Machine-learning estimates, not calculations

Within estimated DFT-HSE06, the Cu$_{\mathrm{i}}$–Pd$_{\mathrm{C}}$ complex in 4H-SiC (P6$_{3}$mc, No. 186) is found to have a binding energy E$_{b}$ (positive if bound) for Pd$_{\mathrm{C}}$′ + Cu$_{\mathrm{i}}^{×}$ -> (Pd$_{\mathrm{C}}$-Cu$_{\mathrm{i}}$)′ of 1.76 eV. The W$_{\mathrm{Hf}}$–Li$_{\mathrm{Hf}}$ complex in ferroelectric orthorhombic HfO$_{2}$ was studied in ML-DFT-HSE06, where its binding energy E$_{b}$ (positive if bound) for E$_{F}$ at midgap equals 1.48 eV.